These calculated values have been blurred a little, so none is exact

At the approximate r2SCAN level, mobile interstitial N in the -3 charge state in α-Al2O3 shows a kinetic barrier to long-range diffusion (in all three dimensions) of 2.11 eV.